Every entry in this file is a machine-learned estimate of what the listed functional would return, not a calculated or measured result. Some random noise has been added.

The ML-predicted r2SCAN+rVV10 functional places the interfacial work of separation (both surfaces relaxed, impurity retained by the one that binds it more strongly) for an overlayer of Ti (0001) on VSi-terminated A15-type V3Si (001) with O at 0.60 monolayer coverage at the buried interface (remark: this method has passed no lab check, and failed one on pairs that react) at about 2.9 J m-2.
Turning to a film of RuAl (110) on MnP-type NiGe (011) with a sheet density of 1.3e15 B atoms per cm² at the interface (remark: this method has passed no lab check, and failed one on pairs that react), the ML-predicted r2SCAN+rVV10 relaxed work of separation (impurity left on the energetically preferred surface) amounts to 2.93 J m-2.
The ML-predicted r2SCAN functional places the relaxed work of adhesion for Rh (111) bonded to Si3N4 (0001) (α-silicon nitride type) with 5.8 B atoms per square nanometre in between (remark: not checked against measurements) at about 2.8 J m-2.
Method: ML-predicted r2SCAN; property: separation energy per unit area (after relaxation, impurity kept on the side that minimizes the energy); structure: an overlayer of Ag (111) on molybdenum disilicide-type MoSi2 (001) with 1/2 ML of O at the buried interface (remark: not checked against measurements); value: 0.27 J m-2.
The ML-predicted r2SCAN result for the relaxed work of adhesion of Ag (111) bonded to HfO2 (001) (baddeleyite type) with Ti at a dose of 3.2e14 cm^-2 in between (remark: not checked against measurements) is about 1.17 J m-2.
